Surrogate-model predictions

Compound & Symmetry & Case & Method & Result \\
\hline
monoclinic ZrO2 & P21/c & As on Zr's site next to Nb on Zr's site & ML-predicted HSE & binding energy (positive if they attract) (As_Zr(-2) + Nb_Zr(-1) → As_Zr–Nb_Zr(-3)) 0.09 eV \\
low quartz (SiO$_{2}$) & - & Nb$_{\mathrm{Si}}$-P$_{\mathrm{O}}$ complex & estimated HSE & binding energy (positive if they attract) (Nb_Si(+1) + P_O(0) → Nb_Si–P_O(+1)) 1.09 eV \\
wurtzite AlN & - & Si$_{\mathrm{Al}}$-W$_{\mathrm{Al}}$ complex & ML-estimated HSE & binding energy (positive if they attract) (Si_Al(+1) + W_Al(-1) → Si_Al–W_Al(0)) 0.75 eV \\
monoclinic HfO$_{2}$ & - & Na$_{\mathrm{Hf}}$-Sr$_{\mathrm{Hf}}$ complex & surrogate HSE & binding energy (positive if they attract) (Na_Hf(-1) + Sr_Hf(0) → Na_Hf–Sr_Hf(-1)) 1.51 eV \\
anatase TiO$_{2}$ & I4$_{1}$/amd, #141 & Mn$_{\mathrm{Ti}}$-Sn$_{\mathrm{Ti}}$ complex & ML-HSE & binding energy (positive if they attract) (Mn_Ti(0) + Sn_Ti(0) → Mn_Ti–Sn_Ti(0)) 0.01 eV \\
α-Al$_{2}$O$_{3}$ & - & Sr$_{\mathrm{Al}}$-Vac$_{\mathrm{Al}}$ complex & estimated HSE & binding energy (positive if they attract) (Sr_Al(-1) + v_Al(-3) → Sr_Al–v_Al(-4)) -0.49 eV \\
4H-SiC & P63mc & F on C's site next to interstitial Ni & estimated HSE & binding energy (positive if they attract) (F_C(0) + Ni_i(0) → F_C–Ni_i(0)) 1.81 eV \\
rutile GeO$_{2}$ & P4$_{2}$/mnm, #136 & S$_{\mathrm{O}}$-Si$_{\mathrm{O}}$ complex & ML-predicted HSE & binding energy (positive if they attract) (S_O(0) + Si_O(+1) → S_O–Si_O(+1)) 1.21 eV \\
c-Si & - & Se$_{\mathrm{Si}}$-H$_{\mathrm{i}}$ complex & surrogate HSE & binding energy (positive if they attract) (Se_Si(+1) + H_i(-1) → Se_Si–H_i(0)) 1.42 eV \\
zinc blende SiGe & F$\bar{4}$3m, #216 & As$_{\mathrm{Si}}$-Ni$_{\mathrm{i}}$ complex, chemically ordered alloy & ML-predicted HSE & binding energy (positive if they attract) (between neutral defects) 0.08 eV \\
zinc blende GaAs & - & N$_{\mathrm{As}}$-Cr$_{\mathrm{i}}$ complex & surrogate HSE & binding energy (positive if they attract) (N_As(0) + Cr_i(+2) → N_As–Cr_i(+2)) 0.13 eV \\
2H-WS$_{2}$ & P6$_{3}$/mmc, #194 & Re$_{\mathrm{W}}$-Vac$_{\mathrm{W}}$ complex & ML-predicted HSE & binding energy (positive if they attract) (Fermi level at the valence band's top) 0.39 eV \\
h-BN & P6$_{3}$/mmc, #194 & Y$_{\mathrm{B}}$-Na$_{\mathrm{i}}$ complex & ML-HSE & binding energy (positive if they attract) (Fermi level at the valence band's top) 0.17 eV \\
tetragonal HfSiO$_{4}$ & I4$_{1}$/amd, #141 & Fe$_{\mathrm{Si}}$-Ga$_{\mathrm{Si}}$ complex & ML-estimated HSE & binding energy (positive if they attract) (Fe_Si(+1) + Ga_Si(-1) → Fe_Si–Ga_Si(0)) 0.5 eV \\
2H-WSe$_{2}$ & - & Al$_{\mathrm{W}}$-Ta$_{\mathrm{W}}$ complex & ML-HSE & binding energy (positive if they attract) (Fermi level at mid-gap) -0.61 eV \\
beta-Si$_{3}$N$_{4}$ & - & S$_{\mathrm{N}}$-O$_{\mathrm{i}}$ complex & ML-HSE & binding energy (positive if they attract) (S_N(+1) + O_i(0) → S_N–O_i(+1)) 0.83 eV \\